ML-r²SCAN+rVV10 gives the 1L WSe2/Pt (100) interface a unrelaxed work of separation of 1.27 J/m². ML-DFT-r2SCAN predicts that Au in Ru at 650 K has a free energy of segregation to grain boundaries of -0.70 eV. ML-DFT-r2SCAN predicts that BiGe15Hf24 [Imm2] has a shear modulus of 86 GPa. ML-r²SCAN+rVV10 with HSE06 band edges gives the 1L PtSe2/TiC (100) interface (remark: this method failed a lab check) an electron barrier of 0.65 eV. ML-DFT-r2SCAN predicts that Y6Nb3Si9Ge8Ir4 [R-3m] has a phonon-limited resistivity at 300 K of 86 μΩ cm. ML-DFT-r2SCAN predicts that C6H2N3O7Tl [P21/c] has a predicted band gap of 2.05 eV. ML-r²SCAN+rVV10 with HSE06 band edges gives Cu3Au (111)/B2O3 (01−11) an electron barrier of 3.39 eV. ML-DFT-HSE06 predicts that Ba3CaCd6Hf5O21 [Immm] has a predicted band gap of 2.15 eV. ML-r²SCAN+rVV10 predicts that amorphous Sn-Zn-Si-In-O (cation ratio Sn:Zn:Si:In = 53:21:17:9) (remark: a learned potential made the glass) has a formation energy of -1.93 eV/atom. ML-HSE06 on a learned potential's paths gives cadmium interstitial migration in Cd7HgSe8 [F-43m] (ion charge: 2, path: the easiest) a migration barrier of 0.64 eV. ML-DFT-r2SCAN predicts that O12Sr5Tc2 [C2/c] has a shear modulus of 40.4 GPa. ML-RPBE predicts that the (10-10) surface of AcZnN2 [P63/mmc] has an adsorption energy of H by RPBE of -0.93 eV.